# Values estimated by a neural network for real and hypothetical materials

1. AlAsP (P fraction 0.0625)/InGaAs (In fraction 0.125) (substrate: GaAs₀.₆₈₇₅Sb₀.₃₁₂₅(001)): ML-HSE06 + spin-orbit coupling (remark: this method failed a lab check) conduction band offset E_c(In₀.₁₂₅Ga₀.₈₇₅As) − E_c(AlAs₀.₉₃₇₅P₀.₀₆₂₅) -0.4 eV
2. CdSSe (Se fraction 0.875)/MgSTe (Te fraction 0.5625) (substrate: CdSe₀.₆₈₇₅Te₀.₃₁₂₅(001)): ML-HSE06 + spin-orbit coupling (remark: this method failed a lab check) conduction band offset E_c(MgS₀.₄₃₇₅Te₀.₅₆₂₅) − E_c(CdS₀.₁₂₅Se₀.₈₇₅) 1.5 eV